Estimates for ideal, clean interfaces

{"formula": "hexagonal Mo₂GaC(101̄2)/orthorhombic Ca₂Si(100) stack", "xc": "ML-predicted r2SCAN+rVV10", "remark": "this method failed a lab check: work of separation", "work of separation [J/m²]": 1.94}
{"formula": "trigonal SnS₂(0001)/cubic GaP(110) stack", "xc": "ML-predicted r2SCAN+rVV10", "work of separation [J/m²]": 0.21}
{"formula": "Fdd2 Y3Ge5(001) on Cmc21 BaZnF4(010)", "xc": "ML-predicted r2SCAN+rVV10", "remark": "this method failed a lab check: work of separation", "work of separation [J/m²]": 0.44}
{"formula": "Cmcm ZrSi2(001) on R-3m SrSn2As2(0001)", "xc": "ML-predicted r2SCAN+rVV10", "work of separation [J/m²]": 0.88}
{"formula": "fcc Au(110)/β-Mo₂N(100) stack", "xc": "ML-predicted r2SCAN+rVV10", "work of separation [J/m²]": 2.71}
{"formula": "hexagonal NiSb(101̄0)/antifluorite Rh₂P(111) stack", "xc": "ML-predicted r2SCAN+rVV10", "work of separation [J/m²]": 1.75}
{"formula": "CuAu(101) on top of Li₂SiO₃(100)", "xc": "ML-predicted r2SCAN+rVV10", "remark": "this method failed a lab check: a work of adhesion's change between two substrates", "work of separation [J/m²]": 0.49}
{"formula": "tetragonal TaP(103)/cubic CaF₂(111) stack", "xc": "ML-predicted r2SCAN+rVV10", "remark": "this method failed a lab check: work of separation", "work of separation [J/m²]": 0.55}
{"formula": "tetragonal NbPd₃(101)/monoclinic ZnV₂O₆(201) stack", "xc": "ML-predicted r2SCAN+rVV10", "remark": "this method failed a lab check: work of separation", "work of separation [J/m²]": 3.09}
{"formula": "hexagonal Ta₂AlC(0001)/tetragonal Sr₂TiO₄(001) stack", "xc": "ML-predicted r2SCAN+rVV10", "remark": "this method failed a lab check: work of separation", "work of separation [J/m²]": 1.37}
{"formula": "cubic CdTe(110)/PbFCl-type CaHBr(001) stack", "xc": "ML-predicted r2SCAN+rVV10", "work of separation [J/m²]": 0.17}
{"formula": "orthorhombic Ir₂Si(010)/cubic CdSe(110) stack", "xc": "ML-predicted r2SCAN+rVV10", "remark": "this method failed a lab check: work of separation", "work of separation [J/m²]": 1.3}
{"formula": "trigonal PtSe₂(0001)/D022 NbGa₃(101) stack", "xc": "ML-predicted r2SCAN+rVV10", "work of separation [J/m²]": 1.18}
{"formula": "cubic V₃Si(110)/monoclinic BiO₂(111) stack", "xc": "ML-predicted r2SCAN+rVV10", "remark": "this method failed a lab check: work of separation", "work of separation [J/m²]": 6.94}
{"formula": "cubic YMg(100)/cubic LaAlO₃(100) stack", "xc": "ML-predicted r2SCAN+rVV10", "remark": "this method failed a lab check: work of separation", "work of separation [J/m²]": 3.19}
{"formula": "hcp Os(0001)/Cu3Au-type PaIr₃(100) stack", "xc": "ML-predicted r2SCAN+rVV10", "work of separation [J/m²]": 5.18}
{"formula": "Cd(0001) on top of Nb₂C(011̄2)", "xc": "ML-predicted r2SCAN+rVV10", "remark": "this method has passed no lab check, and failed one on pairs that react", "work of separation [J/m²]": 2.44}
{"formula": "orthorhombic NiGe(001)/tetragonal SrWO₄(112) stack", "xc": "ML-predicted r2SCAN+rVV10", "remark": "this method failed a lab check: work of separation", "work of separation [J/m²]": 0.58}
{"formula": "tetragonal TiAl(001)/cubic CdS(100) stack", "xc": "ML-predicted r2SCAN+rVV10", "remark": "this method failed a lab check: work of separation", "work of separation [J/m²]": 3.55}
{"formula": "cubic LaH₂(111)/orthorhombic Mo₂C(010) stack", "xc": "ML-predicted r2SCAN+rVV10", "work of separation [J/m²]": 2.81}
{"formula": "cubic Cs₂SnCl₆(110)/tetragonal Rb₂HgO₂(001) stack", "xc": "ML-predicted r2SCAN+rVV10", "work of separation [J/m²]": 0.13}
{"formula": "P63/m Nb3Se4(10-10) on Pm-3m LiTl(100)", "xc": "ML-predicted r2SCAN+rVV10", "work of separation [J/m²]": 1.31}
{"formula": "antiperovskite Ti₃AlC(100)/monoclinic CoGe(001) stack", "xc": "ML-predicted r2SCAN+rVV10", "work of separation [J/m²]": 3.82}
{"formula": "orthorhombic Ni₂Ge(100)/orthorhombic Ta₃S₂(010) stack", "xc": "ML-predicted r2SCAN+rVV10", "work of separation [J/m²]": 1.04}